Machine-learning estimates for materials that may not exist (not first-principles results)

We ran ML-r²SCAN on Mo2NiRh6 (Fmmm, No. 69) and found that its intraband plasma frequency is 4.73 eV. We ran ML-r²SCAN on Ta2Rh2Pt (C2/m, No. 12) and found that its intraband plasma frequency is 3.97 eV. When HfZnAl (Pmmm, No. 47) is calculated with ML-r²SCAN, the intraband plasma frequency is 4.33 eV. We ran ML-r²SCAN on CaIr3Si2 (Imma, No. 74) and found that its intraband plasma frequency is 4.59 eV. We ran ML-r²SCAN on Hf8Ti2FeAs5 (I422) and found that its intraband plasma frequency is 2.18 eV. We ran ML-r²SCAN on BaCuVS3 (Cmcm) and found that its intraband plasma frequency is 0.61 eV. We ran ML-r²SCAN on Sc6In3Co4Sn2Pd5 (R3m, No. 160) and found that its intraband plasma frequency is 2.16 eV. When Y2Co3Ru3B4 (P6/mmm, No. 191) is calculated with ML-r²SCAN, the intraband plasma frequency is 3.03 eV.